Estimates, from a fitted model

# ML-estimated mean atomic volume [Å^3]; ML-estimated highest optical phonon frequency [cm⁻¹]; ML-estimated Debye temperature θ_D [K]
AgSc3SiS7 = 19.5 550 336
Sr4Li3Ge20 = 22 340 285
Ag2ZnO2 (Immm) = 13.7 560 215
Eu3NbAs3O = 24 400 221
DyB2ClO4 = 12.8 1500 427
FIr0.46Ru0.54 = 13.3 520 261
Mn7O12 = 10.3 730 537
Ce9Si14Ag3Pd8 = 19.4 370 284
Nd3DyMo4O11 = 12.9 670 435
Y4MnH8Cl2 = 13.2 1300 378
LiAlSb2O7 = 10.7 900 554
Li3AgO2 = 10.4 560 443
H5Ge3 (I4/mcm) = 14.4 2000 269
Mg3H14W3N2O16 = 10.2 2800 365
Hg4As2Cl0.06I2.94 = 31 230 117
Al7Ge4Ni2PtY6 = 18.9 320 357
CeCo3B = 12.4 520 349
AsH8C2BrO3 (P21) = 11.2 3100 245
K2H2N3O3 = 14.0 2900 257
BaYV2O6 = 12.0 740 488
LaPbClO2 = 19.9 510 227
Cs2C2WSe5O4 (Pna2_1) = 25 1500 150
PC3Se3NF11 = 16.4 1800 160
Cu3Sb6ISe10 = 26 220 181
BaV2Sn2O9 = 14.4 930 356
InSn2N (Fm-3m) = 21 340 210
Cr2W2Br2O17 = 15.1 1100 244
Tl3Mo2I9 = 37 200 101
Mg7Ru4Cl2O15 = 12.3 800 465
Ag2YC2O6F (C2/c) = 12.4 1600 307
CaFe1.94Cr0.06O4 = 10.8 670 581
NdCrSi3 = 16.8 420 381